Properties predicted by machine learning for materials that may not exist (not simulated directly).

crystal & functional & barrier height Φ_Bn [eV] \\
\hline
Al(001) deposited on LaAlO3(11−20) & ML-r2SCAN+rVV10 with HSE06 band edges & 1.05 \\
Cu3Au(111) on TiO2(110) (brookite structure) & ML-r2SCAN+rVV10 with HSE06 band edges & 0.43 \\
Au(001) deposited on KCl(110) & ML-r2SCAN+rVV10 with HSE06 band edges & 3.36 \\
Au(001) deposited on MgTiO3(0001) & ML-r2SCAN+rVV10 with HSE06 band edges & 3.06 \\
TiAl(101) on KBr(110) (rock salt structure) & ML-r2SCAN+rVV10 with HSE06 band edges & 1.38 \\
Rh(001) deposited on BaO(110) & ML-r2SCAN+rVV10 with HSE06 band edges & 1.01 \\
Ir(111) deposited on B2O3(01−11) & ML-r2SCAN+rVV10 with HSE06 band edges & 4.02 \\
Pt(001) deposited on Y2SiO5(001) & ML-r2SCAN+rVV10 with HSE06 band edges & 4.09 \\
Nb(110) deposited on KBr(110) & ML-r2SCAN+rVV10 with HSE06 band edges & 1.28 \\
AgMg(110) deposited on MgF2(100) & ML-r2SCAN+rVV10 with HSE06 band edges & 1.92 \\
Pd(111) on Sr2TiO4(001) (K2NiF4 structure) & ML-r2SCAN+rVV10 with HSE06 band edges & 1.48 \\
V(110) on Mg2SiO4(100) (olivine structure) & ML-r2SCAN+rVV10 with HSE06 band edges & 2.30 \\